{"compound": "monoclinic YCd3Cu6Ni2Au3", "space_group": "Cm, #8", "system": "(10-1) face", "method": "ML-RPBE", "RPBE adsorption energy of OOH [eV]": 2.62}
{"compound": "monoclinic SnTb2Se4", "space_group": "P2/m, #10", "system": "(010) face", "method": "an ML model of the study of adsorption in HSE06 (starting from r2SCAN's structures)", "HSE06-calculated oxygen adsorption energy ΔE_O [eV]": 1.00}
{"compound": "orthorhombic SiP3Pd6", "space_group": "Cmcm, #63", "system": "(110) face", "method": "ML-r²SCAN", "adsorption energy of CO calculated with the r²SCAN functional [eV]": -0.86}
{"compound": "orthorhombic Ni10TeP3", "space_group": "Fddd, #70", "system": "(111) face", "method": "an ML model of the study of adsorption in HSE06+D4 (starting from r2SCAN's structures)", "adsorption energy ΔE_H calculated with HSE06+D4 [eV]": -0.72}
{"compound": "Ir2Co5", "space_group": "C2/m", "system": "(31-1) surface", "method": "ML-r²SCAN", "adsorption energy of CO calculated with the r²SCAN functional [eV]": -2.24}
{"compound": "Mn3BeIr2Se6O2", "space_group": "I-4", "system": "(100) surface", "method": "an ML model of the study of adsorption in HSE06+D4 (starting from r2SCAN's structures)", "NH3 adsorption energy (HSE06+D4) [eV]": -1.53}
{"compound": "orthorhombic CaSc2S4", "space_group": "Cmcm, #63", "system": "(041) face", "method": "an ML model of the study of adsorption in HSE06+D4 (starting from r2SCAN's structures)", "CO adsorption energy (HSE06+D4) [eV]": -0.64}
{"compound": "BeFe2O4", "space_group": "Pnma", "system": "(121) surface", "method": "ML-r²SCAN", "adsorption energy of NH3 calculated with the r²SCAN functional [eV]": -1.53}
{"compound": "rhombohedral Y4SiGeBiP", "space_group": "R3m, #160", "system": "(12-32) face", "method": "an ML model of the study of adsorption in HSE06+D4 (starting from r2SCAN's structures)", "adsorption energy ΔE_O calculated with HSE06+D4 [eV]": -1.83}
{"compound": "cubic RePd4", "space_group": "Im-3m, #229", "system": "(110) face", "method": "ML-RPBE", "RPBE adsorption energy of OH [eV]": -0.16}
{"compound": "monoclinic Y4Co4Al", "space_group": "C2/m, #12", "system": "(131) face", "method": "an ML model of the study of adsorption in HSE06+D4 (starting from r2SCAN+rVV10's structures)", "adsorption energy ΔE_O calculated with HSE06+D4 [eV]": -2.60}
{"compound": "cubic SbZn", "space_group": "Fd-3m, #227", "system": "(110) face", "method": "an ML model of the study of adsorption in HSE06 (starting from r2SCAN's structures)", "adsorption energy E_ads of H2O calculated with the HSE06 hybrid functional [eV]": -0.29}